Estimates, from a fitted model

# ML-estimated bulk modulus B [GPa]; ML-estimated elastic modulus E [GPa]; ML-estimated volume per atom [Å^3]; ML-estimated thermal conductivity [W/(m K)]; ML-estimated formation enthalpy [eV/atom]
CsLiSmCO4: 57 66 15.08 1.15 -2.53
CoNi3C: 214 190 9.93 15.0 0.05
Co71Si29: 221 237 10.89 14.3 -0.37
Ba₂CMn: 24.3 28.5 31.1 2.09 -0.10
PH4V4O6Br: 78 106 11.01 3.79 -1.78
Cs₃H₅Pd: 12.4 20.5 23.2 1.43 -0.34
Pr₃Ga₄Fe₃Te₁₅: 38.3 48.7 29.1 0.83 -0.75
NiMoC₂: 272 349 9.50 26.8 -0.05
CaGe(OH)₆ (space group #86): 50 64 9.20 1.59 -1.62
IrPd: 266 311 14.26 104 0.07
Ta₂W: 232 229 17.28 48.6 -0.06
strontium bromate: 31.9 41.7 16.37 1.63 -0.82
SeB₂: 87 179 12.58 73 -0.23
Ti₉Bi₃O₂: 124 132 16.73 2.37 -0.99
Au0.13Pd0.87Te2: 62 72 24.3 14.5 -0.28
SrTiSiO5: 120 176 12.17 2.69 -3.32
TmAlO₃: 211 306 9.98 6.9 -3.77
Dy1.9Sc0.1Ti2O7: 201 261 11.74 1.90 -3.64
ordered Mg₀.₈₇₅Zn₀.₁₂₅Se: 59 79 21.6 2.14 -1.43
Au₂BaCa₄O₈: 103 127 14.29 2.31 -2.30
KSi₃Al₇Ge₃O₂₃: 129 179 11.78 4.17 -3.00
NiCrF5: 64 109 11.94 3.28 -2.64
Ta₂Co₄Se₉: 36.7 62 19.66 2.23 -0.60
Ir5C4: 301 280 11.27 21.4 0.19
AsCN₂: 22.4 34.4 15.19 7.7 0.41
Mn₀.₇Zn₀.₃SeO₃: 54 66 13.98 1.55 -1.41
Y0.9Fe0.1F3: 83 103 13.04 2.70 -4.19
LiCrReH2O6: 59 81 10.69 2.40 -1.77
Ni₂Mo₃C₀.₂₄N₀.₇₆: 342 362 12.10 10.9 -0.21
Fe₀.₉₅Mn₀.₀₄₅Mg₀.₀₀₅C₀.₉₅Na₀.₀₅O₃: 118 112 9.99 4.04 -1.61
Rh₂H: 241 208 10.05 33.6 0.05
KBa2Cl5: 25.4 31.3 30.6 1.14 -2.78